Estimates for ideal, clean interfaces

Compound & Theory & Work of separation (WoS) [J m⁻²] \\
\hline
TiNiSn(110) (F-43m) with a PbZrO₃(100) (Pbam) overlayer & ML-r2SCAN+rVV10 & 1.29 \\